Estimates, from a fitted model

For each compound: ML-estimated band gap E_g [eV]; ML-estimated Debye temperature [K]; ML-estimated atomic volume [Å³]; ML-estimated bulk modulus K [GPa]; ML-estimated highest Γ-point phonon frequency [cm-1]
Sr3CeOs2O9, 0.84 360 13.71 140 770
Al1.6Ga0.4O3, 7.46 840 9.14 220 820
Ta9PO25, 4.20 390 12.94 200 1100
ScCd2SbO6, 3.27 450 12.20 170 710
KSr2Nb3O10, 3.36 440 14.22 100 870
Mg1.8Ni0.2SiO4, 5.82 770 10.16 140 1000
Na0.53K0.47AsSe2, 1.89 170 28.0 18 280
K4CdI6 [P4/mnc], 4.05 120 40.7 12 150
CsNb3Se2O12, 3.48 320 15.40 56 970
La0.65Sr0.35P2, 0.96 310 23.2 55 410
CrSbS4, 1.01 270 20.5 37 420
SrTi0.83Zr0.17O3, 3.25 510 12.16 160 730
GdTlTe2, 1.02 150 34.1 32 140
In1.3Ga0.7S3, 2.65 250 23.5 44 390
Ba3Si3Ga2O12 [Ia-3d], 5.69 480 13.04 120 980
Tb3ClO4, 5.11 340 16.56 110 600